compound & method & remark & unrelaxed work of separation [J/m²] \\
\hline
IrMg–hafnium oxide interface & ML-DFT-r2SCAN & a learned potential made the glass & 2.73 \\
crystalline NbZrN$_2$–hafnium silicate interface, with 7 interfacial O atoms per nm² & ML-DFT-r2SCAN & a learned potential made the glass & 3.06 \\